formula	symmetry	theory	electron effective mass m* [m₀]
Ni8H11NO7	P2/c	ML-r²SCAN+rVV10	3.8
GaCsS3	P2_1/c	ML-DFT (r2SCAN)	2.22
Ba3La2UP6	C2/m	ML-r²SCAN+rVV10	8.5
Mo2Sc3Pu3Ra3O21	P-31c	ML-DFT (r2SCAN)	13.7